ML-r2SCAN predicts that M-fergusonite TaDyO4 (remark: without LO-TO splitting) has a maximum zone-center phonon frequency (no LO-TO splitting) of 813 cm⁻¹.
ML-PBE0 predicts that Fe2Ca (Fm-3m) (remark: without LO-TO splitting) has a maximum zone-center phonon frequency (no LO-TO splitting) of 251 cm⁻¹.
ML-r²SCANh gives RhPdLa2O6 (C2/m) (remark: without LO-TO splitting) a maximum zone-center phonon frequency (no LO-TO splitting) of 632 cm⁻¹.
ML-r²SCAN+U predicts that W5Li7O16 (P1) (remark: without LO-TO splitting) has a maximum zone-center phonon frequency (no LO-TO splitting) of 877 cm⁻¹.
ML-r2SCAN predicts that Ga3Ti3Na3O7F10 (Pc) (remark: without LO-TO splitting) has a maximum zone-center phonon frequency (no LO-TO splitting) of 837 cm⁻¹.
ML-HSE06 gives Nb2Hg2O7 pyrochlore (remark: without LO-TO splitting) a maximum zone-center phonon frequency (no LO-TO splitting) of 874 cm⁻¹.
ML-r2SCAN gives K2RbTi5Al10Hg3 (P1) (remark: without LO-TO splitting) a maximum zone-center phonon frequency (no LO-TO splitting) of 386 cm⁻¹.
ML-r²SCAN+rVV10 predicts that Ge4SbPTe4 (R3m) (remark: without LO-TO splitting) has a maximum zone-center phonon frequency (no LO-TO splitting) of 245 cm⁻¹.
ML-r²SCANh gives AuErSe2 (P3m1) (remark: without LO-TO splitting) a maximum zone-center phonon frequency (no LO-TO splitting) of 200 cm⁻¹.
ML-r2SCAN gives Gd5La3SiO14 (P3) (remark: without LO-TO splitting) a maximum zone-center phonon frequency (no LO-TO splitting) of 839 cm⁻¹.
ML-r2SCAN predicts that Ba2Sm2Mn2Fe2O11 (P-42m) (remark: without LO-TO splitting) has a maximum zone-center phonon frequency (no LO-TO splitting) of 671 cm⁻¹.
ML-r2SCAN gives Ca2Sc3Pd3Au2 (P2/m) (remark: without LO-TO splitting) a maximum zone-center phonon frequency (no LO-TO splitting) of 237 cm⁻¹.
ML-r²SCAN+rVV10 predicts that Bi7ScTe10Se2 (C2/m) (remark: without LO-TO splitting) has a maximum zone-center phonon frequency (no LO-TO splitting) of 197 cm⁻¹.
ML-r2SCAN predicts that Cr5Si (P-3m1) (remark: without LO-TO splitting) has a maximum zone-center phonon frequency (no LO-TO splitting) of 357 cm⁻¹.
ML-r2SCAN predicts that WGd6O12 (R-3) (remark: without LO-TO splitting) has a maximum zone-center phonon frequency (no LO-TO splitting) of 781 cm⁻¹.
ML-r2SCAN predicts that AlBa2O3F (P4/nmm) (remark: without LO-TO splitting) has a maximum zone-center phonon frequency (no LO-TO splitting) of 627 cm⁻¹.